Estimates, from a fitted model

Table. ML-estimated thermal conductivity [W/(m K)].
La0.02Ca1.98Nb2O7 | 1.44
LiCaAsO4 | 3.45
Ba2PrVSe6 | 0.448
LiGa5S8 | 2.81
LiGd(WO4)2 | 3.03
CrGeBi24Te12 | 0.68
Na0.3K0.7Cl | 3.32
La2O0.8S2.2 | 2.12
Pnma Al2CuF2S7Sn2 | 1.20
NaGaS2 | 3.50
GePdO4 | 18.7
InI0.25Cl0.75 | 0.458
ZrAg2ZnSe4 | 0.477
Cd0.9Mg0.1Te | 2.11
Cs2H10SO9 | 0.73
KLu(TeO4)2 | 3.05
SbMnS | 2.73
Na2TiMoO6 | 2.38
CuIn2 | 108
Mg3ScTl7Te8 | 0.389
Li0.88Ag0.12InSe2 | 2.21
P4/nmm SrFPbBiO3 | 1.17
Fm-3m Ni6.8Co1.2Sn3Ge | 14.5
K9IGe2O11 | 1.13